Surrogate-model predictions

1. Fm-3m LaMg3(110) on P4/mmm FeNi(100): estimated r2SCAN+rVV10 work of interfacial separation 2.99 J m-2
2. TaB2(10-11) (P6/mmm) on top of KBrO3(11-20) (R3m): estimated r2SCAN+rVV10 (remark: this method failed a lab check: work of separation) work of interfacial separation 2.68 J m-2
3. LiPd(10-10) (P-6m2) on top of V(111) (Im-3m): estimated r2SCAN+rVV10 work of interfacial separation 3.86 J m-2
4. Cr3C2(001) (Pnma) on top of CuAu3(110) (Pm-3m): estimated r2SCAN+rVV10 work of interfacial separation 3.24 J m-2
5. NaI(110) (Fm-3m) on top of RuSi(110) (P213): estimated r2SCAN+rVV10 work of interfacial separation 0.75 J m-2
6. Cmce Ga(001) on I4/mmm TiAl3(101): estimated r2SCAN+rVV10 work of interfacial separation 2.63 J m-2
7. YMg(110) (Pm-3m) on top of Mo3B2(201) (P4/mbm): estimated r2SCAN+rVV10 work of interfacial separation 3.25 J m-2
8. FeAs2(010) (Pnnm) on top of CdP2(010) (Pna21): estimated r2SCAN+rVV10 work of interfacial separation 0.58 J m-2
9. Sr2PdO3(001) (Immm) on top of CaSO4(100) (Cmcm): estimated r2SCAN+rVV10 work of interfacial separation 0.52 J m-2
10. R-3m Y2C(0001) on Fm-3m BaF2(111): estimated r2SCAN+rVV10 (remark: this method failed a lab check: work of separation) work of interfacial separation 0.79 J m-2
11. Mg(0001) (P63/mmc) on top of Ti5Se4(100) (I4/m): estimated r2SCAN+rVV10 work of interfacial separation 0.62 J m-2
12. I4/mcm BaTe2(101) on Pnma SrY2O4(100): estimated r2SCAN+rVV10 work of interfacial separation 0.91 J m-2
13. Fm-3m Mg2Sn(111) on P21/c As2S3(010): estimated r2SCAN+rVV10 work of interfacial separation 0.61 J m-2
14. Pnnm FeAs2(010) on R-3m Sr3P2O8(01-12): estimated r2SCAN+rVV10 work of interfacial separation 0.49 J m-2
15. CoPt(100) (P4/mmm) on top of ZnF2(100) (P42/mnm): estimated r2SCAN+rVV10 (remark: this method failed a lab check: work of separation) work of interfacial separation 0.93 J m-2
16. P6/mmm ZrB2(10-11) on Pm-3m PaIr3(100): estimated r2SCAN+rVV10 work of interfacial separation 4.95 J m-2
17. CoGa3(111) (P42/mnm) on top of Ga2O3(0001) (R-3c): estimated r2SCAN+rVV10 (remark: this method failed a lab check: work of separation) work of interfacial separation 1.72 J m-2
18. HfRu(100) (Pm-3m) on top of Co2MnGe(110) (Fm-3m): estimated r2SCAN+rVV10 work of interfacial separation 4.42 J m-2
19. Pm-3m TiRu(110) on P63/mcm Y5Si3(0001): estimated r2SCAN+rVV10 work of interfacial separation 3.21 J m-2
20. NiSi(111) (Pnma) on top of Pt2B(0001) (P63/mmc): estimated r2SCAN+rVV10 work of interfacial separation 3.91 J m-2
21. Gd2Sn2O7(110) (Fd-3m) on top of SrBi2O4(100) (C2/m): estimated r2SCAN+rVV10 work of interfacial separation 0.52 J m-2
22. Ba3MgNb2O9(0001) (P-3m1) on top of Al5C3N(0001) (P63/mmc): estimated r2SCAN+rVV10 work of interfacial separation 1.21 J m-2
23. Nb21S8(100) (I4/m) on top of MoP(10-11) (P-6m2): estimated r2SCAN+rVV10 work of interfacial separation 3.78 J m-2
24. TlCl(100) (Pm-3m) on top of BaSnF6(10-10) (R-3): estimated r2SCAN+rVV10 work of interfacial separation 0.16 J m-2
25. P42/nmc Zn3P2(001) on P4/nmm PbClF(001): estimated r2SCAN+rVV10 work of interfacial separation 0.47 J m-2
26. TiC(100) (Fm-3m) on top of GaS(0001) (P63/mmc): estimated r2SCAN+rVV10 (remark: this method failed a lab check: work of separation) work of interfacial separation 0.46 J m-2
27. Pm-3m NbIr3(100) on Pnma PdGe(101): estimated r2SCAN+rVV10 work of interfacial separation 3.96 J m-2
28. Zr5Si3(10-10) (P63/mcm) on top of Bi2TeO6(010) (Cmce): estimated r2SCAN+rVV10 (remark: this method failed a lab check: work of separation) work of interfacial separation 5.47 J m-2
29. MoO2(010) (tugarinovite structure)/K(110) interface: estimated r2SCAN+rVV10 (remark: this method has passed no lab check, and failed one on pairs that react) work of separation (WoS) 1.4 J m-2
30. Al(100) (Fm-3m) on top of Ni3P(100) (I-4): estimated r2SCAN+rVV10 work of interfacial separation 3.22 J m-2
31. ZrO2(110) (P21/c) on top of BeS(110) (F-43m): estimated r2SCAN+rVV10 work of interfacial separation 0.81 J m-2
32. P6/mmm HfB2(10-11) on P-31c Ti6O(0001): estimated r2SCAN+rVV10 work of interfacial separation 4.66 J m-2